Estimates for ideal, clean interfaces

ML-estimated r²SCAN+rVV10 gives P2_1/m Ir4Si5(001) deposited on Pm-3m TiRu(100) a separation work of 5.26 J m⁻².

ML-estimated r²SCAN+rVV10 predicts that Im-3m Mo(100) deposited on P2_1/c Ag2SiS3(001) (remark: this method failed a lab check: work of separation) has a separation work of 2.44 J m⁻².

ML-estimated r²SCAN+rVV10 gives P4/nmm SrHBr(001) deposited on Amm2 KNbO3(010) a separation work of 0.55 J m⁻².

ML-estimated r²SCAN+rVV10 predicts that P2_12_12 Pd7Se4(100) deposited on P2_1/c TaON(100) (remark: this method failed a lab check: work of separation) has a separation work of 1.07 J m⁻².